# Properties predicted by machine learning for known or invented materials (not calculations)

ML-r2SCAN run on Zn2AuMg3 in Cmmm finished: reflectance at a wavelength of 550 nm = 87.6 %